Learned estimates of DFT results for real and hypothetical materials (not simulated directly)

- LiCd(NO₂)₃ (space group R3): ML-DFT (r2SCAN) highest polar longitudinal frequency 1401 cm-1